Estimated by a model fitted to DFT

When the Be_Hf-Ni_i pair in monoclinic HfO2 is calculated with surrogate HSE06 (remark: shallow levels aren't counted), the transition level for +2/+1 relative to the VBM is 0.74 eV. When interstitial Li next to interstitial N in 4H-SiC is calculated with surrogate HSE06, the energy lowering upon pairing, Li_i(+1) + N_i(0) → Li_i–N_i(+1) is 0.97 eV.